Estimates for ideal, clean interfaces

ML-estimated r2SCAN+rVV10 gives Pm-3m HoRh(110) on P212121 Ag2GeO3(001) (remark: this method failed a lab check: work of separation) an ideal work of separation (W_sep) of 3.2 J/m2. ML-estimated r2SCAN+rVV10 gives Pbcn W2C(101) on Fm-3m YH2(111) an ideal work of separation (W_sep) of 2.8 J/m2. ML-estimated r2SCAN+rVV10 predicts that Fd-3m YRh2(111) on Im-3m Nb(110) has an ideal work of separation (W_sep) of 3.6 J/m2. ML-estimated r2SCAN+rVV10 predicts that P213 CoSi(111) on Fm-3m SrF2(111) (remark: this method failed a lab check: work of separation) has an ideal work of separation (W_sep) of 0.5 J/m2. ML-estimated r2SCAN+rVV10 gives Pnma NiSi(111) on P-6m2 ZrTe(10-11) an ideal work of separation (W_sep) of 2.9 J/m2. ML-estimated r2SCAN+rVV10 gives Pnnm PtGe2(010) on Fm-3m VN(100) an ideal work of separation (W_sep) of 1.6 J/m2. ML-estimated r2SCAN+rVV10 predicts that I4/mcm TiSb2(110) on Fm-3m RbF(100) (remark: this method failed a lab check: work of separation) has an ideal work of separation (W_sep) of 0.3 J/m2. ML-estimated r2SCAN+rVV10 predicts that P-3m1 PtTe2(0001) on P6/mmm TaB2(0001) has an ideal work of separation (W_sep) of 2 J/m2. ML-estimated r2SCAN+rVV10 predicts that P4/mmm MnPt(101) on P42/mnm SnO2(100) (remark: this method failed a lab check: work of separation) has an ideal work of separation (W_sep) of 1.8 J/m2. ML-estimated r2SCAN+rVV10 gives Pm-3m NiAl(111) on Pnma NiGe(101) an ideal work of separation (W_sep) of 3.3 J/m2. ML-estimated r2SCAN+rVV10 predicts that Fm-3m NbC(100) on Pnma CoB(110) has an ideal work of separation (W_sep) of 2.9 J/m2. ML-estimated r2SCAN+rVV10 gives P-421m BaTe3(100) on Pnma GeSe(100) an ideal work of separation (W_sep) of 0.2 J/m2. ML-estimated r2SCAN+rVV10 predicts that Cmc21 K2Se3(110) on R-3 BaSnF6(11-20) has an ideal work of separation (W_sep) of 0.3 J/m2. ML-estimated r2SCAN+rVV10 gives P4/mmm TiAl(101) on Fm-3m Co(100) an ideal work of separation (W_sep) of 4.9 J/m2. ML-estimated r2SCAN+rVV10 predicts that P42/mnm SnO2(101) on Fm-3m Rb2O(111) has an ideal work of separation (W_sep) of 0.8 J/m2. ML-estimated r2SCAN+rVV10 gives Cmcm CrB(010) on R-3c Zr3O(0001) an ideal work of separation (W_sep) of 5.3 J/m2. ML-estimated r2SCAN+rVV10 predicts that P-3m1 Ni2In3(10-10) on Pnnm PtGe2(010) has an ideal work of separation (W_sep) of 2.2 J/m2. ML-estimated r2SCAN+rVV10 gives Fm-3m Ir(110) on Pm-3m Pd3Sn(100) an ideal work of separation (W_sep) of 4.1 J/m2. ML-estimated r2SCAN+rVV10 predicts that Im-3m Ta(100) on Fm-3m SrF2(110) (remark: this method failed a lab check: work of separation) has an ideal work of separation (W_sep) of 0.7 J/m2. ML-estimated r2SCAN+rVV10 gives P4/mmm MnIr(101) on Pbcn W2C(010) an ideal work of separation (W_sep) of 4.5 J/m2. ML-estimated r2SCAN+rVV10 predicts that Fm-3m VN(100) on P63/mmc Zr3Al3C5(0001) has an ideal work of separation (W_sep) of 2.2 J/m2. ML-estimated r2SCAN+rVV10 gives Sn(100) on Nb2C(0001) (anti-CdI2 structure) (remark: this method has passed no lab check, and failed one on pairs that react) a separation work of 3.3 J/m2. ML-estimated r2SCAN+rVV10 predicts that I4/mmm WSi2(110) on Fm-3m TaN(100) has an ideal work of separation (W_sep) of 3.2 J/m2. ML-estimated r2SCAN+rVV10 predicts that Fm-3m Pd(111) on I41md NbP(001) has an ideal work of separation (W_sep) of 5 J/m2. ML-estimated r2SCAN+rVV10 predicts that P6/mmm TiB2(10-12) on I4/mcm SrS2(100) (remark: this method failed a lab check: work of separation) has an ideal work of separation (W_sep) of 3.2 J/m2. ML-estimated r2SCAN+rVV10 predicts that P63/mmc Mo2GaC(0001) on Fm-3m Rh(110) has an ideal work of separation (W_sep) of 5.6 J/m2. ML-estimated r2SCAN+rVV10 predicts that Fm-3m NbN(100) on Pnma AlO2H(100) (remark: this method failed a lab check: work of separation) has an ideal work of separation (W_sep) of 0.6 J/m2. ML-estimated r2SCAN+rVV10 predicts that I-42d AgGaTe2(110) on F-43m LuNiSb(110) has an ideal work of separation (W_sep) of 1.8 J/m2. ML-estimated r2SCAN+rVV10 predicts that Pnma PtSi(011) on P6/mmm LaZn5(10-10) has an ideal work of separation (W_sep) of 2.9 J/m2. ML-estimated r2SCAN+rVV10 predicts that P-6m2 NbN(10-11) on R32 Ni3S2(10-11) has an ideal work of separation (W_sep) of 3.1 J/m2. ML-estimated r2SCAN+rVV10 gives Cmcm ZrSi2(001) on P42/nmc ZrO2(001) (remark: this method failed a lab check: work of separation) an ideal work of separation (W_sep) of 1.5 J/m2. ML-estimated r2SCAN+rVV10 gives R-3m PtTe(0001) on Fm-3m Na2O(111) (remark: this method failed a lab check: work of separation) an ideal work of separation (W_sep) of 0.6 J/m2.